Approximate values from a learned model for real and hypothetical materials (not calculations)

[ML-r2SCAN+rVV10 with HSE06 band edges] Pb(110)/1L-Sb2Te3 junction (remark: this method failed a lab check): n-type Schottky barrier = -0.25 eV
[ML-r2SCAN with HSE06 band edges] Au3 Ba1 Ga1 S4 [No. 71], Ba_S center (remark: further charges may be stable): charge-state transition level (0/-1) referenced to the VBM = 1.50 eV
[ML-r2SCAN+rVV10 with HSE06 band edges] In2UO6 [Pbcn], O vacancy (remark: further charges may be stable): charge-state transition level (0/-1) referenced to the VBM = 3.07 eV
[ML-r2SCAN] V2C on Si(111), with segregated Mg: interfacial energy per unit area (γ_int) = 1.13 J/m2
[ML-r2SCAN+rVV10] Au1 Br6 Rb1(100) [No. 5]: surface energy σ = 0.14 J/m2
[an ML model of an optimally tuned hybrid with spin-orbit coupling] RbTl(CO3)2 [C2/c]: predicted band gap = 4.63 eV
[ML-r2SCAN with HSE06's shift] amorphous Hf0.54Si0.31Ta0.15O2.075 (remark: a learned potential made the glass; this method failed a lab check): predicted optical band gap (Tauc) = 5.23 eV
[ML-r2SCAN+rVV10] NbPd3(001) (I4/mmm) on ZnAl2O4(100) (Fd-3m), lattice match 2 (remark: this method failed a lab check): W_sep = 3.33 J/m2